Output of a DFT surrogate for known or invented materials.

We ran ML-r2SCAN+rVV10 on amorphous 78MgO-22B2O3 (mol%) (remark: a learned potential made the glass) and found that its ΔE_f is -2.8 eV atom⁻¹.
When a-Zr0.46Y0.37Al0.17O1.301N0.286 is calculated with ML-r2SCAN+rVV10 (remark: a learned potential made the glass), the ΔE_f is -3.3 eV atom⁻¹.
We ran ML-r2SCAN+rVV10 on amorphous 78.7ZnO-6.6In2O3-12MgO-2.7Ga2O3 (mol%) (remark: a learned potential made the glass) and found that its ΔE_f is -1.7 eV atom⁻¹.
We ran ML-DFT-r2SCAN on amorphous Ca84Mg10Cu6 (remark: a learned potential made the glass) and found that its ΔE_f is 0.0 eV atom⁻¹.
We ran ML-r2SCAN+rVV10 on a-Si61Nb33H6 (mass density 2.323 g cm⁻³) (remark: a learned potential made the glass) and found that its ΔE_f is 0.0 eV atom⁻¹.
We ran ML-r2SCAN+rVV10 on amorphous 66.7B2O3-18.5Al2O3-14.8SiO2 (mol%) (remark: a learned potential made the glass) and found that its ΔE_f is -2.7 eV atom⁻¹.
When Co71P19Y10 amorphous alloy is calculated with ML-DFT-r2SCAN (remark: a learned potential made the glass), the ΔE_f is -0.3 eV atom⁻¹.
We ran ML-r2SCAN+rVV10 on a-Zr17Se58S25 (remark: a learned potential made the glass) and found that its ΔE_f is -0.5 eV atom⁻¹.
When amorphous Si82Ga18 oxynitride with 59% N is calculated with ML-r2SCAN+rVV10 (remark: a learned potential made the glass), the ΔE_f is -1.6 eV atom⁻¹.
We ran ML-r2SCAN+rVV10 on amorphous 34.1La2O3-55.1SiO2-10.9P2O5 (mol%) (remark: a learned potential made the glass) and found that its ΔE_f is -3.3 eV atom⁻¹.
We ran ML-r2SCAN+rVV10 on amorphous Si59Co33Al8 oxynitride with 28% N (remark: a learned potential made the glass) and found that its ΔE_f is -2.1 eV atom⁻¹.
We ran ML-r2SCAN+rVV10 on amorphous 82.7SiO2-11.7La2O3-5.6TiO2 (mol%) (remark: a learned potential made the glass) and found that its ΔE_f is -3.2 eV atom⁻¹.
We ran ML-r2SCAN+rVV10 on a-La0.75Mg0.15Sr0.1O1.255N0.08 (remark: a learned potential made the glass) and found that its ΔE_f is -3.3 eV atom⁻¹.
We ran ML-r2SCAN+rVV10 on a-Ba17Te83 (remark: a learned potential made the glass) and found that its ΔE_f is -0.3 eV atom⁻¹.
We ran ML-DFT-r2SCAN on Fe66Si11Y10Zr13 amorphous alloy (remark: a learned potential made the glass) and found that its ΔE_f is -0.1 eV atom⁻¹.
We ran ML-r2SCAN+rVV10 on amorphous Si39Sc38H23 at 2.262 g/cm³ (remark: a learned potential made the glass) and found that its ΔE_f is -0.4 eV atom⁻¹.
When Zr33Ti67 amorphous alloy is calculated with ML-DFT-r2SCAN (remark: a learned potential made the glass), the ΔE_f is 0.1 eV atom⁻¹.
When Ni49Al34Nb10Ta7 amorphous alloy is calculated with ML-DFT-r2SCAN (remark: a learned potential made the glass), the ΔE_f is -0.4 eV atom⁻¹.
When Co80P20 amorphous alloy is calculated with ML-DFT-r2SCAN (remark: a learned potential made the glass), the ΔE_f is -0.1 eV atom⁻¹.
We ran ML-DFT-r2SCAN on Mo91La4Ta5 amorphous alloy (remark: a learned potential made the glass) and found that its ΔE_f is 0.3 eV atom⁻¹.
When W62Al29Nb9 amorphous alloy is calculated with ML-DFT-r2SCAN (remark: a learned potential made the glass), the ΔE_f is 0.2 eV atom⁻¹.
When a-Ge30As21Se27Te22 is calculated with ML-r2SCAN+rVV10 (remark: a learned potential made the glass), the ΔE_f is 0.0 eV atom⁻¹.
When a-B82Ni13Ta5 is calculated with ML-DFT-r2SCAN (remark: a learned potential made the glass), the ΔE_f is 0.0 eV atom⁻¹.
We ran ML-DFT-r2SCAN on a-Fe57Co31N12 (remark: a learned potential made the glass) and found that its ΔE_f is 0.1 eV atom⁻¹.